Surrogate-model predictions

Fm-3m Co2FeAl(100)/R-3c LaCuO3(01-12) stack / estimated r2SCAN+rVV10 / work of separation 5.02 J/m^2